Within ML-r2SCAN+rVV10, a-B0.69Zr0.2P0.11OxNy (N/(N+O) = 0.43) (remark: a learned potential made the glass) is found to have a formation energy E_f of -1.96 eV atom⁻¹.

Within ML-r2SCAN+rVV10, a-Si0.74K0.1Ca0.1Mg0.06O1.69 (remark: a learned potential made the glass) is found to have a formation energy E_f of -2.99 eV atom⁻¹.

a-As14Ge6Se80 was studied in ML-r2SCAN+rVV10 (remark: a learned potential made the glass), where its formation energy E_f equals 0.00 eV atom⁻¹.

amorphous Si44Ti25Mo20Al11 oxide was studied in ML-r2SCAN+rVV10 (remark: a learned potential made the glass), where its formation energy E_f equals -2.89 eV atom⁻¹.

Within ML-r2SCAN+rVV10, a-Zn0.39Ge0.31Si0.17Ga0.13O1.545 (remark: a learned potential made the glass) is found to have a formation energy E_f of -1.96 eV atom⁻¹.

a-Si0.73Mg0.27OxNy (N/(N+O) = 0.43) was studied in ML-r2SCAN+rVV10 (remark: a learned potential made the glass), where its formation energy E_f equals -2.11 eV atom⁻¹.

a-Hf0.44Nb0.29In0.27O2.01 was studied in ML-r2SCAN+rVV10 (remark: a learned potential made the glass), where its formation energy E_f equals -3.03 eV atom⁻¹.

Within ML-r2SCAN+rVV10, a-As16Ge55Te29 (remark: a learned potential made the glass) is found to have a formation energy E_f of 0.11 eV atom⁻¹.

a-Ge34Sb28Te38 was studied in ML-r2SCAN+rVV10 (remark: a learned potential made the glass), where its formation energy E_f equals 0.08 eV atom⁻¹.

Within ML-r2SCAN+rVV10, a-Sn0.48Ga0.33Zn0.19O1.645 (remark: a learned potential made the glass) is found to have a formation energy E_f of -1.80 eV atom⁻¹.

Within ML-r2SCAN+rVV10, a-Ge24Se43Si20Te13 (remark: a learned potential made the glass) is found to have a formation energy E_f of -0.18 eV atom⁻¹.

a-Ge31Nb24Sb29Se16 was studied in ML-r2SCAN+rVV10 (remark: a learned potential made the glass), where its formation energy E_f equals -0.11 eV atom⁻¹.

Within ML-r2SCAN+rVV10, a-Sr0.63W0.37OxNy (N/(N+O) = 0.35) (remark: a learned potential made the glass) is found to have a formation energy E_f of -2.32 eV atom⁻¹.

Within ML-r2SCAN+rVV10, amorphous Si70H24B6 at 2.285 g/cm³ (remark: a learned potential made the glass) is found to have a formation energy E_f of 0.25 eV atom⁻¹.

a-P34S25Se41 was studied in ML-r2SCAN+rVV10 (remark: a learned potential made the glass), where its formation energy E_f equals -0.03 eV atom⁻¹.

a-Al0.77Ta0.13B0.1OxNy (N/(N+O) = 0.5) was studied in ML-r2SCAN+rVV10 (remark: a learned potential made the glass), where its formation energy E_f equals -2.16 eV atom⁻¹.